Calculated results with some random noise added

crystal & space group & system & functional & remark & binding energy (positive if they attract) (between neutral defects) [eV] \\
\hline
HfZrO4 & Pc & substitutional yttrium on the zirconium sublattice beside a strontium atom occupying a hafnium site, an ordered alloy & approximate HSE06 & the host may rearrange around Sr_Hf–Y_Zr(0) & 0.11 \\